Compound, Space group, Method, Energy of formation [eV per atom]
TaNb2Ir, Ama2, ML-r²SCAN, -0.50
Cr4SeO9, R-3c, ML-r²SCAN, -1.88
Mo2CoGe2, P4/mbm, ML-r²SCAN, 0.04
MnRh6Zn5, Immm, ML-r²SCAN, -0.45